Machine-learning estimates (not calculations):

Formula	Theory	Remark	Electron barrier [eV]
1L-PtS₂ on a Mo (111) electrode	ML-r2SCAN+rVV10 with HSE06 band edges	this method failed a lab check	1.74
monolayer SnO on CuZn(110)	ML-r2SCAN+rVV10 with HSE06 band edges	this method failed a lab check	1.44
monolayer HfSe2 on PdTe2	ML-r2SCAN+rVV10 with HSE06 band edges	this method failed a lab check	0.27
monolayer GaTe on Ta(100)	ML-r2SCAN+rVV10 with HSE06 band edges	this method failed a lab check	1.23
1L-Sb₂Te₃ on an Ag (100) electrode	ML-r2SCAN+rVV10 with HSE06 band edges	this method failed a lab check	-0.30
monolayer WSSe (Se side down) on Td-WTe2	ML-r2SCAN+rVV10 with HSE06 band edges	this method failed a lab check	1.26
1L-MoSe₂ on a Mo (110) electrode	ML-r2SCAN+rVV10 with HSE06 band edges	this method failed a lab check	0.76
1L-WSi₂N₄ on a ZrSiTe electrode	ML-r2SCAN+rVV10 with HSE06 band edges	this method failed a lab check	1.90